- Ca<sub>0.5</sub>Pb<sub>0.5</sub>Sn<sub>0.75</sub>Ti<sub>0.25</sub>O<sub>3</sub>/KTa<sub>x</sub>Nb<sub>1−x</sub>O<sub>3</sub> (x = 0.75) heterojunction, (001) orientation, at the in-plane lattice constant of NaTaO<sub>3</sub>: an ML model of a dielectric-dependent hybrid with spin–orbit coupling (remark: this method failed a lab check) E<sub>c</sub>(KTa<sub>0.75</sub>Nb<sub>0.25</sub>O<sub>3</sub>) - E<sub>c</sub>(Ca<sub>0.5</sub>Pb<sub>0.5</sub>Sn<sub>0.75</sub>Ti<sub>0.25</sub>O<sub>3</sub>) -1.37 eV
- Sr<sub>0.5</sub>Pb<sub>0.5</sub>Zr<sub>0.25</sub>Ti<sub>0.75</sub>O<sub>3</sub>/BaSnO<sub>3</sub> heterojunction, (001) orientation, at the in-plane lattice constant of KNbO<sub>3</sub>: an ML model of a dielectric-dependent hybrid with spin–orbit coupling (remark: this method failed a lab check) E<sub>c</sub>(BaSnO<sub>3</sub>) - E<sub>c</sub>(Sr<sub>0.5</sub>Pb<sub>0.5</sub>Zr<sub>0.25</sub>Ti<sub>0.75</sub>O<sub>3</sub>) -0.55 eV
- K<sub>x</sub>Na<sub>1−x</sub>TaO<sub>3</sub> (x = 0.5)/K<sub>0.5</sub>Ag<sub>0.5</sub>Nb<sub>0.75</sub>Sb<sub>0.25</sub>O<sub>3</sub> heterojunction, (001) orientation, at the in-plane lattice constant of SrHfO<sub>3</sub>: an ML model of a dielectric-dependent hybrid with spin–orbit coupling (remark: this method failed a lab check) E<sub>c</sub>(K<sub>0.5</sub>Ag<sub>0.5</sub>Nb<sub>0.75</sub>Sb<sub>0.25</sub>O<sub>3</sub>) - E<sub>c</sub>(K<sub>0.5</sub>Na<sub>0.5</sub>TaO<sub>3</sub>) -0.63 eV
- La<sub>0.5</sub>Y<sub>0.5</sub>Al<sub>0.25</sub>Sc<sub>0.75</sub>O<sub>3</sub>/LaSc<sub>x</sub>Y<sub>1−x</sub>O<sub>3</sub> (x = 0.75) heterojunction, (001) orientation, at the in-plane lattice constant of Sr<sub>0.5</sub>Pb<sub>0.5</sub>TiO<sub>3</sub>: an ML model of a dielectric-dependent hybrid with spin–orbit coupling (remark: this method failed a lab check) E<sub>c</sub>(LaSc<sub>0.75</sub>Y<sub>0.25</sub>O<sub>3</sub>) - E<sub>c</sub>(La<sub>0.5</sub>Y<sub>0.5</sub>Al<sub>0.25</sub>Sc<sub>0.75</sub>O<sub>3</sub>) -0.04 eV
- CaSnO<sub>3</sub>/Sr<sub>0.5</sub>Ca<sub>0.5</sub>Zr<sub>0.75</sub>Ti<sub>0.25</sub>O<sub>3</sub> heterojunction, (001) orientation, at the in-plane lattice constant of AgTaO<sub>3</sub>: an ML model of a dielectric-dependent hybrid with spin–orbit coupling (remark: this method failed a lab check) E<sub>c</sub>(Sr<sub>0.5</sub>Ca<sub>0.5</sub>Zr<sub>0.75</sub>Ti<sub>0.25</sub>O<sub>3</sub>) - E<sub>c</sub>(CaSnO<sub>3</sub>) 0.32 eV
- Sr<sub>x</sub>Ca<sub>1−x</sub>SnO<sub>3</sub> (x = 0.5)/YScO<sub>3</sub> heterojunction, (001) orientation, at the in-plane lattice constant of SrZr<sub>0.75</sub>Sn<sub>0.25</sub>O<sub>3</sub>: an ML model of a dielectric-dependent hybrid with spin–orbit coupling (remark: this method failed a lab check) E<sub>c</sub>(YScO<sub>3</sub>) - E<sub>c</sub>(Sr<sub>0.5</sub>Ca<sub>0.5</sub>SnO<sub>3</sub>) 2.81 eV
- PbZrO3/LaScO3 on SrTiO3(001): an ML model of a dielectric-dependent hybrid with spin–orbit coupling (remark: this method failed a lab check) E<sub>c</sub>(LaScO<sub>3</sub>) - E<sub>c</sub>(PbZrO<sub>3</sub>) 2.18 eV
- AgNbO<sub>3</sub>/AgTaO<sub>3</sub> heterojunction, (001) orientation, at the in-plane lattice constant of SrTiO<sub>3</sub>: an ML model of a dielectric-dependent hybrid with spin–orbit coupling (remark: this method failed a lab check) E<sub>c</sub>(AgTaO<sub>3</sub>) - E<sub>c</sub>(AgNbO<sub>3</sub>) 0.79 eV
- NaSbO<sub>3</sub>/PbSnO<sub>3</sub> heterojunction, (001) orientation, at the in-plane lattice constant of LaAlO<sub>3</sub>: an ML model of a dielectric-dependent hybrid with spin–orbit coupling (remark: this method failed a lab check) E<sub>c</sub>(PbSnO<sub>3</sub>) - E<sub>c</sub>(NaSbO<sub>3</sub>) 0.87 eV
- LaGaO3/LaScO3 on KTa0.25Nb0.75O3(001): an ML model of a dielectric-dependent hybrid with spin–orbit coupling (remark: this method failed a lab check) E<sub>c</sub>(LaScO<sub>3</sub>) - E<sub>c</sub>(LaGaO<sub>3</sub>) 0.77 eV
- LaLuO<sub>3</sub>/Ba<sub>x</sub>Ca<sub>1−x</sub>ZrO<sub>3</sub> (x = 0.5) heterojunction, (001) orientation, at the in-plane lattice constant of PrScO<sub>3</sub>: an ML model of a dielectric-dependent hybrid with spin–orbit coupling (remark: this method failed a lab check) E<sub>c</sub>(Ba<sub>0.5</sub>Ca<sub>0.5</sub>ZrO<sub>3</sub>) - E<sub>c</sub>(LaLuO<sub>3</sub>) -1.98 eV
- β-Al1.25In0.25Ga0.5O3/β-Al1.5Ga0.5O3 on β-Ga2O3(001): an ML model of a dielectric-dependent hybrid with spin–orbit coupling (remark: this method failed a lab check) E<sub>c</sub>(β-Al<sub>1.5</sub>Ga<sub>0.5</sub>O<sub>3</sub>) - E<sub>c</sub>(β-Al<sub>1.25</sub>In<sub>0.25</sub>Ga<sub>0.5</sub>O<sub>3</sub>) 0.60 eV